Machine-learning estimates, not calculations

We ran estimated HSE06 on interstitial Ru diffusion in BN (P63/mmc) (hexagonal, charge 0) and found that its energy barrier for diffusion (excluding formation) is 0.42 eV.
We ran estimated HSE06 on the 1NN complex of P at a site normally held by Ge with one S atom in place of a host O atom in quartz-type GeO2 and found that its complex binding energy with E_F at mid-gap is -0.08 eV.